Properties predicted by machine learning for possibly hypothetical materials (not first-principles results).

Task: estimate the ML-r2SCAN meta-GGA result for NaMg3La6Si6O18(BO3)3(OH)4 in R3m.
Answer: bulk modulus K 120 GPa

Task: estimate the ML-r2SCAN meta-GGA result for the Ba-Sn-Al compound Ba12Sn5Al12 in I-43m.
Answer: predicted energy gap 0.00 eV

Task: estimate the ML-HSE06 hybrid DFT result for yttrium orthophosphate in I4_1/acd.
Answer: predicted energy gap 7.79 eV

Task: estimate the ML-r2SCAN with HSE06's shift result for amorphous TiO2–Y2O3 (87 mol% TiO2, 13 mol% Y2O3) (remark: a learned potential made the glass; this method failed a lab check).
Answer: predicted band gap energy by the Tauc method 4.15 eV

Task: estimate the ML-r2SCAN and HSE06 result for double perovskite barium gadolinium niobate in I4/m.
Answer: high-frequency relative permittivity 4.25

Task: estimate the ML-r2SCAN meta-GGA result for the (110) surface of CrPdAsO6 in P42nm.
Answer: γ_surf 1.06 J/m²

Q: What does ML-r2SCAN meta-GGA give for a (001)-oriented surface of calcium hafnium nitride (Ca4HfN4) in P-1 (from the bulk band edges)?
A: The ionisation energy is 2.24 eV.

Task: estimate the ML-r2SCAN meta-GGA result for CaAgIn2 in Cmcm.
Answer: ΔE_f -0.43 eV per atom